ML estimates for real and hypothetical materials:

Crystal & Symmetry & System & Functional & Remark & IP [eV] \\
\hline
Sr$_{2}$Ta$_{2}$O$_{7}$ (strontium pyrotantalate) & No. 2 & (010) facet & ML-DFT (r2SCAN) & - & 6.74 \\
trigonal RbK2Ho(PO4)2 & P-3m1 & (0001)-oriented surface & ML-DFT (r2SCAN) & 4f levels left out & 5.58 \\
KSrAgSiS4 & I-4 & (100) surface & ML-r2SCAN+rVV10 & - & 5.49 \\
barium tin sulfide Ba$_{4}$Sn$_{2}$S$_{9}$ & No. 55 & (021) facet & ML-r2SCAN+rVV10 & - & 4.29 \\
barium aluminum oxide Ba$_{3}$Al$_{2}$O$_{6}$ & No. 15 & (100) facet & ML-DFT (r2SCAN) & - & 3.87 \\
BaZnSbTe4 & C2 & (11-1) surface & ML-DFT (r2SCAN) & - & 5.11 \\
orthorhombic MgCoCrO4 & Imma & (013) face & ML-r2SCAN+U & - & 4.72 \\
SrAl2(P2O7)2 & P-1 & (011) surface & ML-DFT (r2SCAN) & - & 7.68 \\
tetragonal CuB3Na2S2 & P-4m2 & (114) face & ML-DFT (r2SCAN) & - & 3.46 \\
KNiIO$_{6}$ (potassium nickel(IV) periodate) & No. 2 & (001) facet & ML-DFT (r2SCAN) & - & 4.64 \\
MgIn2Se4 & Pnnm & (010) surface & ML-r2SCAN+rVV10 & - & 6.27 \\
Zn2(CrO4)(OH)2 & C2/c & (001) surface & ML-DFT (r2SCAN) & - & 7.19 \\
strontium mercury oxide SrHgO$_{2}$ & No. 166 & (01$\bar{1}$2) facet & ML-r2SCAN+rVV10 & - & 5.08 \\
magnesium cadmium palladium oxide MgCdPdO$_{4}$ & No. 74 & (101) facet & ML-DFT-PBEsol & - & 4.20 \\
indium aluminum arsenide InAl$_{3}$As$_{4}$ & No. 121 & (102) facet & ML-DFT (r2SCAN) & - & 5.54 \\
α-Zr$_{2}$N$_{2}$S (10$\bar{1}$1) surface & - & - & ML-DFT (r2SCAN) & - & 5.39 \\
lutetium tantalum oxide Lu$_{3}$TaO$_{7}$ & No. 62 & (101) facet & ML-r2SCAN+rVV10 & - & 6.27 \\
rubidium cadmium phosphide RbCd$_{4}$P$_{3}$ & No. 123 & (110) facet & ML-r2SCAN+rVV10 & - & 3.98 \\
Sr2GaSnN3 & P21/c & (11-2) surface & ML-r2SCAN+rVV10 & - & 3.39 \\
InGa35N36 & P3m1 & (11-20) surface & ML-r2SCAN+rVV10 & - & 5.84 \\
GaP3N6 & P1 & (113) surface & ML-DFT (r2SCAN) & - & 6.35 \\
Ga$_{2}$PtMn$_{4}$B$_{4}$O$_{12}$ (110) surface & No. 121 & - & ML-r2SCAN+U & - & 4.86 \\
ZnCr$_{2}$O$_{4}$ (zinc chromite) & No. 227 & (100) facet & ML-r2SCAN+U+rVV10 & - & 4.98 \\
Ga$_{2}$SiS$_{5}$ (0001) surface & No. 166 & - & ML-r2SCAN+rVV10 & - & 6.46 \\